## (301)-oriented Ir5CoSc2B2 surface (P4/mbm)
ML-r2SCAN meta-GGA results
work function φ: 4.41 eV

## In6LaNaSe8 (P2/c)
ML-r2SCAN+rVV10 results
predicted energy gap: 0.20 eV

## In0.125Al0.875Sb/Zn0.5625Mg0.4375Se0.125Te0.875 interface (substrate: GaSb(001))
ML-HSE06 + spin-orbit coupling results
remark: this method failed a lab check
conduction-band offset (Zn0.5625Mg0.4375Se0.125Te0.875 minus In0.125Al0.875Sb): 0.00 eV

## GaSb/In0.5625Al0.4375As0.75Sb0.25 interface (substrate: InP(001))
ML-HSE06 + spin-orbit coupling results
remark: this method failed a lab check
conduction-band offset (In0.5625Al0.4375As0.75Sb0.25 minus GaSb): -0.41 eV

## Rh5RuNi2 (I4/mmm)
ML-r2SCAN meta-GGA results
formation enthalpy: 0.05 eV atom⁻¹

## (010)-oriented Ga3ZnHf2 surface (Cmmm)
ML-r2SCAN meta-GGA results
surface energy per unit area: 1.51 J/m²

## chromium disilicide (P6_222), Ni replacing Si (Ni_Si), growth conditions giving the lowest defect formation energy
ML-r2SCAN with HSE06 band edges results
remark: further charges may be stable
defect formation energy E^f for a mid-gap Fermi level: 1.49 eV

## BAsSe4 (P2_1)
ML-r2SCAN+rVV10 results
predicted energy gap: 1.25 eV